ML-hybrid DFT (HSE06) gives Ca2BeGeSiO7 (P2_1) a predicted Eg^dir (with SOC) of 6.3 eV. ML-r2SCAN+rVV10 gives IrCdFeCl6 (P-31c) a predicted Eg^dir (with SOC) of 1.4 eV.